Estimates, from a fitted model

The ML-estimated melting point of SrSc2 is 748 K.

At 300 K, Pd0.9Re0.1 has an ML-estimated melting point T_m of 1631 kelvins.

Datasheet — Na3PrCl6
ML-estimated melting point ........ 1000 K